- BiScMoO6 (space group P-31c): ML-HSE06 hybrid DFT predicted energy band gap 1.73 eV
- Gd2Ir2O2Se3 (space group C2/c, #15): ML-HSE06 hybrid DFT predicted energy band gap 1.38 eV
- C7H18Br2N4OPdS (space group P-1): ML-HSE06 hybrid DFT predicted energy band gap 3.73 eV
- FrLiMgAl2S5 (space group P-1, #2): ML-HSE06 hybrid DFT predicted energy band gap 4.40 eV
- Na5AgBr6 (space group C2/m, #12): ML-G0W0 with spin-orbit coupling predicted energy band gap 5.52 eV
- Sr2MgCoO4 (space group Pnnm, #58): ML-HSE06 hybrid DFT predicted energy band gap 3.54 eV
- Y3Cd4InGa4O24 (space group P-31c): ML-HSE06 hybrid DFT predicted energy band gap 3.71 eV
- ErBi3O4F4 (space group R-3m, #166): ML-DD-r2SCANH with spin-orbit coupling (remark: 4f levels left out) predicted energy band gap 4.51 eV
- K3La2ThS6 (space group P-42m, #111): ML-HSE06 hybrid DFT predicted energy band gap 0.00 eV
- Fe2Te6Pt2RhO3 (space group P3m1): ML-HSE06 hybrid DFT predicted energy band gap 0.00 eV
- Na3Sc2TiTe6 (space group C2/m, #12): ML-HSE06 hybrid DFT predicted energy band gap 1.41 eV
- NiTa2Te2O10 (space group P-1, #2): ML-HSE06 hybrid DFT predicted energy band gap 4.22 eV